Estimates, from a fitted model

For each compound: ML-estimated a-axis length [nm]; ML-estimated volume per atom [Å³]; ML-estimated melting point T_m [K]; ML-estimated shear modulus [GPa]; ML-estimated bulk modulus [GPa]
La2Zr3MgO10 (I4/mmm): 0.652, 13.26, 2328, 80, 160
tetragonal PAu$_2$ (I4/mmm): 0.4083, 17.93, 993, 26, 100
hexagonal CsAs$_{0.99}$Bi$_{0.01}$ (P$\bar{6}$2m): 1.054, 39.2, 884, 6.9, 15
Gd2Si2Se2O5 (I4/mmm): 0.654, 16.77, 1644, 39, 90
LaP5Sn (P63/mmc): 0.789, 22.2, 1232, 29, 49
Ba3SrIrO6 (R-3c): 1.048, 16.59, 1818, 42, 100
rhombohedral TlBSe$_2$ (R$\bar{3}$m): 0.982, 23.1, 904, 13, 29
Al2Au5Tm (I4/mmm): 0.679, 17.38, 1338, 33, 130
cubic Ce$_{0.78}$Nd$_{0.22}$O$_{1.925}$ (Fm$\bar{3}$m): 0.5517, 13.66, 2759, 79, 190
rhombohedral Bi$_{1.98}$Tl$_{0.02}$Te$_2$Se (R$\bar{3}$m): 0.4275, 32.3, 889, 19, 39
hexagonal Pt$_2$Zr$_3$ (P6$_3$/mmc): 0.702, 19.50, 1962, 38, 160
rhombohedral SrSiF$_6$ (R$\bar{3}$): 0.6216, 13.27, 813, 20, 21
Ge0.7P0.3 (R-3m): 0.5843, 20.9, 915, 40, 51
hexagonal CeSiPd (P6$_3$/mmc): 0.4397, 21.0, 1588, 37, 90
cubic RuBiDy (F$\bar{4}$3m): 0.740, 22.6, 1732, 44, 110
trigonal Eu$_{0.99}$K$_{0.01}$Mn$_2$As$_2$ (P$\bar{3}$m1): 0.4209, 22.9, 1592, 35, 48